Estimates, from a fitted model

# ML-estimated band gap [eV]; ML-estimated melting temperature [kelvins]; ML-estimated volume modulus [GPa]; ML-estimated formation enthalpy [eV/atom]
CrMn2O5 1.21 1700 130 -2.1
Tl0.8Cu0.2GaTe2 0.87 890 26 -0.41
ZrNi0.04Co0.96O3 2.85 2000 170 -2.7
Na0.7Cu0.3In5S8 1.90 1200 61 -0.78
H6C2SeOI2 2.63 410 10 -0.26
Ni2SnO4 2.93 2100 190 -1.6
AgBiBr6Rb2 (Fm-3m, #225) 2.09 790 24 -1.2
IrIn3As3 0.51 1200 78 -0.34
GaSb0.91As0.09 0.65 970 58 -0.23
BaF3Na (Pm-3m, #221) 10.13 1300 55 -3.7
K0.3Na1.7Nb4Se4O19 3.56 1100 48 -2.0
Zn0.9Pt0.1S 2.67 1600 75 -0.9
CeYb0.3Tm0.7O3 3.25 2500 140 -3.9
Ba0.99Sr0.01SbClO2 3.64 1200 41 -2.3
AgK5Sb2 1.24 980 17 -0.46
ErLi3Sb2 0.53 1400 46 -0.9
YbMn1.95Cd0.05O5 1.44 1800 170 -2.5
H2O2Sr 6.17 1000 32 -2.0
NbO3Si 1.56 1600 100 -2.7
Cs0.2K0.8Li2PS4 3.72 1000 27 -1.2
SrBa3Ir0.7Ru0.3O6 (R-3c, #167) 0.87 1800 100 -2.6
In0.02Ga0.98Sb 0.67 940 56 -0.21
ErLaO9W2 3.93 1700 120 -3.0
Sm0.8Sr0.2MnO3 1.31 2000 170 -2.9
Ba3In2(AsO4)4 3.55 1500 65 -2.2
AuCl3O 1.79 370 15 -0.27
CsRb2SbCl6 3.24 760 14 -1.7
Dy3Mg0.475Ca0.025SiS7 2.69 1600 75 -1.9
Li2CdSiSe4 2.82 1100 43 -1.0
Tl2Nd2As0.05Se0.95S3 1.80 1500 42 -1.6
Zn0.9Ni0.1O 3.28 2000 140 -1.7
BiCl2CuSe 1.19 800 41 -0.69